Estimates, from a fitted model

# ML-estimated enthalpy of formation [eV/atom]; ML-estimated rigidity modulus [GPa]; ML-estimated melting point [kelvin]
LiTlO is -1.26 13 845
K₄CdBr₆ (R3̄c) is -1.80 7.9 817
KCd₀.₆Mg₀.₄Cl₃ is -1.98 14 841
Cs₄Si₂₄ is -0.07 48 1228
Cs3W4N9 is -0.48 28 1331
La₄CoO₇ is -3.31 56 2134
Pt₁₆O₇ is -0.14 50 1437
Sc₅Tl₃ is -0.46 35 1584